Machine-learning estimates, not calculations

crystal & functional & ideal work of separation [J/m^2] \\
\hline
cubic FeNi$_3$(100)/cubic HgPo(100) & ML-estimated r²SCAN+rVV10 & 2.46 \\